A fitted model's guesses for materials that may not exist (not calculations):

amorphous 45.7ZnO-45.7SnO2-8.7Ga2O3 (mol%)
functional: ML-r2SCAN+rVV10
remark: a learned potential made the glass
formation energy: -1.7 eV per atom

Sr2Y3Be4Ir3Se18 (No. 162)
functional: ML-HSE06 hybrid DFT
estimated E_gap: 0.7 eV

GaAs0.6875P0.3125/Al0.8125Ga0.1875As0.5P0.5 on GaAs(110)
functional: ML-HSE06 + SOC
remark: this method failed a lab check
CBM of Al0.8125Ga0.1875As0.5P0.5 relative to GaAs0.6875P0.3125: 0.0 eV

Sc13Co6Ni5Pt2 (No. 123)
functional: ML-r2SCAN meta-GGA
E_f: -0.5 eV per atom

YCu8Ga4 (No. 139), (107) surface
functional: ML-RPBE
N adsorption energy (RPBE): 0.1 eV

V3Ge on Si(110), with segregated Er
functional: ML-r2SCAN meta-GGA
γ_int: 0.1 J m⁻²

amorphous Si58Mg42 oxynitride with 8% N
functional: ML-r2SCAN meta-GGA
remark: a learned potential made the glass
formation energy: -2.8 eV per atom

Pb2HgMnO6 (No. 2), (201) surface, from the bulk band edges
functional: ML-r2SCAN+rVV10
E_vac − E_VBM: 5.6 eV

film of TaRu(110) on BaSrTi2O6(110) [perovskite (100)]
functional: ML-r2SCAN+rVV10
remark: this method failed a lab check
separation work: 3.0 J m⁻²

Ba3Si2As4 (No. 15), (010) surface, from the bulk band edges
functional: ML-r2SCAN+rVV10
E_vac − E_VBM: 3.4 eV

BaThV2O8 (P-3m1), Ba and V on each other's sites, charge: 0
functional: ML-r2SCAN meta-GGA
energy required to interchange two atoms on nearby lattice sites: 5.8 eV

Ir5Cu2Ga (No. 55), (201) surface
functional: ML-r2SCAN meta-GGA
electron work function: 5.2 eV

SrCuScS3 (No. 63)
functional: ML-r2SCAN meta-GGA
remark: without LO-TO splitting
highest Γ-point phonon frequency: 328 cm-1

CdTiO3 (R-3), N on O's site
functional: an ML model of the study of a defect (r2SCAN+rVV10, against HSE06's band edges)
remark: further charges may be stable
defect formation energy at mid-gap under the most favorable growth conditions: 2.6 eV

SrTi0.75Sn0.25O3/PbZrO3 heterojunction, pseudomorphic on La0.5Bi0.5ScO3(001)
functional: an ML model of a dielectric-dependent hybrid + SOC
remark: this method failed a lab check
VBM of SrSn0.25Ti0.75O3 relative to PbZrO3: -0.8 eV

GaAsSe (No. 164), (10-10) surface
functional: ML-r2SCAN+D4
E_vac − E_VBM: 5.2 eV

Ca5Al2P6 (No. 55), Ge_{P}
functional: ML-r2SCAN with HSE06 band edges
remark: further charges may be stable
acceptor ionization energy (−1/0): 0.7 eV

Gd2YH3O3 (No. 44), (010) surface
functional: ML-r2SCAN meta-GGA
E_vac − E_VBM: 5.2 eV

RbAgLi6Si8O20 (No. 1)
functional: ML-r2SCAN+rVV10
E_f: -2.8 eV per atom

LaDyAl2O6 (Pmn21), at 300 K
functional: ML-r2SCAN meta-GGA
phonon thermal conductivity of the isotopically pure crystal: 7 W/m·K

amorphous As96La4 oxide
functional: an ML model of a learned potential
volumetric mass density: 3.7 g/cm3

ordered YMg0.2Zn0.8 (No. 123)
functional: ML-r2SCAN meta-GGA
intraband plasma frequency: 3.3 eV

S15H8FPO2 (P-1)
functional: ML-r2SCAN+rVV10
E_f: -0.4 eV per atom

TiZn3/GaAs(110) contact
functional: ML-r2SCAN meta-GGA
γ_int: 0.6 J m⁻²